At the ML-r²SCAN+rVV10 level, amorphous Ga80Ta10Ge6La4 oxide (remark: a learned potential made the glass) shows a dens. of 5.62 g/cm^3.

At the ML-DFT-r2SCAN level, BaSi deposited on β-Ga2O3 (100) shows an areal energy density of the interface of -2.60 J m-2.